- Ca2Ta2Ga2Re2Mo4C5 (C2/m): ML-DFT-r2SCAN plasma energy ħω_p 2.79 eV
- Nb4CuTc2Ni3 (P1): ML-DFT-r2SCAN plasma energy ħω_p 2.84 eV